A fitted model's guesses for materials that may not exist (not calculations).

Within ML-r2SCAN, La₂Pt₄GaAs₃ (space group P-4m2, #115) is found to have a shear modulus of 37 GPa.

Sn₃P (space group Cmcm, #63) was studied in ML-r2SCAN, where its shear modulus equals 28 GPa.

Ag6Zn2Si (space group Cmme) was studied in ML-r2SCAN, where its shear modulus equals 27 GPa.

Within ML-r²SCAN+U, NaCoInF₆ (space group P2₁/m, #11) is found to have a shear modulus of 28 GPa.

Mo2AlZn (space group R-3m) was studied in ML-r2SCAN, where its shear modulus equals 80 GPa.

Li6MgZn3Sb2O12 (space group P2) was studied in ML-r2SCAN, where its shear modulus equals 63 GPa.

Ba₃Y₂WO₉ (space group P-3m1, #164) was studied in ML-r2SCAN, where its shear modulus equals 74 GPa.

Sc₂HfZr₆ (space group C2/m, #12) was studied in ML-r2SCAN, where its shear modulus equals 42 GPa.

Within ML-r2SCAN, La₈Ga₂Au₂₅ (space group Pmm2, #25) is found to have a shear modulus of 21 GPa.

Ta2Ga3Mo2O10 (space group P4/mmm) was studied in ML-r²SCAN+U, where its shear modulus equals 57 GPa.

RbBrO3 (space group R3m) was studied in ML-r2SCAN, where its shear modulus equals 13 GPa.

ordered Ta₀.₅Nb₀.₅Zn₂ (space group F-43m, #216) was studied in ML-r2SCAN, where its shear modulus equals 98 GPa.

Within ML-r2SCAN, Hf₇Zr₇Pb₂O₃₂ (space group P1, #1) is found to have a shear modulus of 80 GPa.

CsTlCu2O2 (space group I4/mmm) was studied in ML-r²SCAN+U, where its shear modulus equals 9 GPa.

Within ML-r²SCAN+rVV10, Ra₁₅Sr₃Cu₂O₁₉ (space group C2/m, #12) is found to have a shear modulus of 31 GPa.

Within ML-r2SCAN, Cu₂BiSbPbS₇ (space group P-1, #2) is found to have a shear modulus of 18 GPa.

Sc₃AsO₃ (space group Pm-3m, #221) was studied in ML-r²SCAN+rVV10, where its shear modulus equals 90 GPa.

Ca₂AuTe (space group Cmcm, #63) was studied in ML-r²SCAN+rVV10, where its shear modulus equals 23 GPa.

Rh₇CoAl₈ (space group Pm-3m, #221) was studied in ML-r2SCAN, where its shear modulus equals 117 GPa.

Sr₂PtInO₆ (space group P2₁/c, #14) was studied in ML-PBEsol, where its shear modulus equals 56 GPa.

Within ML-r2SCAN, SrPd₄Sn₂ (space group I4/mcm, #140) is found to have a shear modulus of 28 GPa.

Within ML-r²SCAN+rVV10, Zn₁₅In₄Ga₆Se₁₈S₁₂ (space group I4/mmm, #139) is found to have a shear modulus of 25 GPa.

TaNbB₂As (space group Pmmn, #59) was studied in ML-r2SCAN, where its shear modulus equals 124 GPa.

Within ML-r2SCAN, ThCuAs₄ (space group Pbam, #55) is found to have a shear modulus of 50 GPa.

Mo₅Ge (space group Cmmm, #65) was studied in ML-r2SCAN, where its shear modulus equals 106 GPa.

BaMg2PSe3 (space group C2/c) was studied in ML-r2SCAN, where its shear modulus equals 17 GPa.

Within ML-r²SCAN+rVV10, Mg3HgSe4 (space group P-43m) is found to have a shear modulus of 16 GPa.

Ag₆RuBi₂ (space group P-62m, #189) was studied in ML-r2SCAN, where its shear modulus equals 21 GPa.

Within ML-r²SCAN+rVV10, La₆SbS₅ (space group C2/m, #12) is found to have a shear modulus of 41 GPa.

Within ML-r2SCAN, Li₃Ca₈LaSN₆ (space group P6₃/mmc, #194) is found to have a shear modulus of 34 GPa.

Y4HfZr5SnP7 (space group I4/mcm) was studied in ML-r2SCAN, where its shear modulus equals 68 GPa.

Within ML-r²SCAN+rVV10, Hf₂PtS (space group R-3m, #166) is found to have a shear modulus of 50 GPa.